Output of a DFT surrogate for real and hypothetical materials:

triclinic Ac2NdZr2Nb3O16 in #1 | ML-DFT (r2SCAN) (remark: without LO-TO splitting) | maximum zone-center phonon frequency (no LO-TO splitting) 822 cm⁻¹
orthorhombic Na4Y2O5 in #52 | ML-DFT (r2SCAN) (remark: without LO-TO splitting) | maximum zone-center phonon frequency (no LO-TO splitting) 582 cm⁻¹
cubic Ir2ZnSn in #225 | ML-DFT (r2SCAN) (remark: without LO-TO splitting) | maximum zone-center phonon frequency (no LO-TO splitting) 206 cm⁻¹
monoclinic K3Mn4V3Cu3O5F21 in #9 | ML-r2SCAN+U (remark: without LO-TO splitting) | maximum zone-center phonon frequency (no LO-TO splitting) 884 cm⁻¹
rhombohedral YScMnSe2O2 in #146 | ML-DFT (LDA) (remark: without LO-TO splitting) | maximum zone-center phonon frequency (no LO-TO splitting) 526 cm⁻¹
triclinic K7NaNb8O16F16 in #1 | ML-r2SCANh (remark: without LO-TO splitting) | maximum zone-center phonon frequency (no LO-TO splitting) 978 cm⁻¹
cubic Mg3AlFeSi4 in #216 | ML-DFT (r2SCAN) (remark: without LO-TO splitting) | maximum zone-center phonon frequency (no LO-TO splitting) 417 cm⁻¹
rhombohedral magnesium metastannate in #161 | ML-DFT (r2SCAN) (remark: without LO-TO splitting) | maximum zone-center phonon frequency (no LO-TO splitting) 703 cm⁻¹
tetragonal titanium tetrafluoride in #84 | ML-DFT (r2SCAN) (remark: without LO-TO splitting) | maximum zone-center phonon frequency (no LO-TO splitting) 748 cm⁻¹
orthorhombic Ag2BeSiSe4 in #31 | ML-DFT (r2SCAN) (remark: without LO-TO splitting) | maximum zone-center phonon frequency (no LO-TO splitting) 516 cm⁻¹
monoclinic ZnRuO(PO4) in #15 | ML-r2SCAN+U (remark: without LO-TO splitting) | maximum zone-center phonon frequency (no LO-TO splitting) 1065 cm⁻¹
monoclinic RbNaZrO3 in #15 | ML-r2SCAN0 (remark: without LO-TO splitting) | maximum zone-center phonon frequency (no LO-TO splitting) 742 cm⁻¹
triclinic CaMnFe4O8 in #2 | ML-PBEsol+U (remark: without LO-TO splitting) | maximum zone-center phonon frequency (no LO-TO splitting) 679 cm⁻¹
AgBi3O5 in C2/m | ML-DFT (r2SCAN) (remark: without LO-TO splitting) | maximum zone-center phonon frequency (no LO-TO splitting) 604 cm⁻¹
rhombohedral BaAuSn3 in #146 | ML-DFT (r2SCAN) (remark: without LO-TO splitting) | maximum zone-center phonon frequency (no LO-TO splitting) 150 cm⁻¹
monoclinic Tl5NdTe4 in #12 | ML-HSEsol (remark: without LO-TO splitting) | maximum zone-center phonon frequency (no LO-TO splitting) 125 cm⁻¹